Task: estimate the ML-r2SCAN result for amorphous La50Si28Fe13Hf9 oxide (remark: a learned potential made the glass).
Answer: static dielectric constant 17.2

Task: estimate the ML-r2SCAN result for the rhodium gallium sulfide Rh3Ga2S2 (#166).
Answer: estimated VBM–CBM gap 0.00 eV

Task: estimate the ML-r2SCAN result for non-crystalline Al–Se (24 at.% Al and 76 at.% Se) (remark: a learned potential made the glass).
Answer: static dielectric constant 8.9

Q: What does ML-r2SCAN give for largely disordered Sc3Os on amorphous HfSiO4 (remark: a learned potential made the glass; this method failed a lab check)?
A: The effective gate work function φ_m,eff is 3.70 eV.

Q: What does ML-HSE06 give for Tl2PaBr4Cl2 (#12)?
A: The estimated VBM–CBM gap is 3.07 eV.

Task: estimate the ML-r2SCAN result for Sc6CuPd5 intermetallic (#65).
Answer: intraband plasma frequency 5.63 eV

Task: estimate the ML-HSE06 result for As2(PO4)(P2O7) (#5).
Answer: estimated VBM–CBM gap 2.06 eV

Q: What does ML-DD-RSH-CAM give for Al_Se in calcium aluminum selenide CaAl2Se4 (#125) (remark: further charges may be stable)?
A: The trap level E_t − E_v (0/-) is 2.96 eV.